Machine-learning estimates, not calculations

{"compound": "CrB4(100) (Pnnm)/YGe(001) (Cmcm)", "method": "surrogate r2SCAN+rVV10", "W_sep [J/m²]": 3.69}
{"compound": "Au(111)/α-cristobalite-structured SiO2(101) interface", "method": "surrogate r2SCAN+rVV10", "remark": "this method failed a lab check: a work of adhesion's change between two substrates", "W_sep [J/m²]": 0.34}
{"compound": "BaPd(010) (Cmcm)/CuAl(001) (C2/m)", "method": "surrogate r2SCAN+rVV10", "W_sep [J/m²]": 1.58}
{"compound": "Pm-3m TmAu(100) on C2/c BiVO4(010)", "method": "surrogate r2SCAN+rVV10", "remark": "this method failed a lab check: work of separation", "W_sep [J/m²]": 2.87}
{"compound": "Na2Se(110) (Fm-3m)/AgAlTe2(101) (I-42d)", "method": "surrogate r2SCAN+rVV10", "W_sep [J/m²]": 0.62}
{"compound": "CuAu(101)/CaO(001) interface", "method": "surrogate r2SCAN+rVV10", "remark": "this method failed a lab check: a work of adhesion's change between two substrates", "W_sep [J/m²]": 0.88}
{"compound": "Si(100) (Fd-3m)/AlO2H(100) (Pnma)", "method": "surrogate r2SCAN+rVV10", "W_sep [J/m²]": 0.71}
{"compound": "Tm2O2S(0001) (P-3m1)/SrSe(100) (Fm-3m)", "method": "surrogate r2SCAN+rVV10", "W_sep [J/m²]": 0.56}
{"compound": "P63/mmc Co(10-10) on I41/amd TiO2(101)", "method": "surrogate r2SCAN+rVV10", "remark": "this method failed a lab check: work of separation", "W_sep [J/m²]": 1.31}
{"compound": "Rh(110) (Fm-3m)/BaMoO3(111) (Pm-3m)", "method": "surrogate r2SCAN+rVV10", "W_sep [J/m²]": 3.7}
{"compound": "Pbcn V2C(010) on Pm-3m YbHg(110)", "method": "surrogate r2SCAN+rVV10", "W_sep [J/m²]": 2.82}
{"compound": "Fm-3m CsF(100) on P42/mnm MgSb2O6(100)", "method": "surrogate r2SCAN+rVV10", "W_sep [J/m²]": 0.35}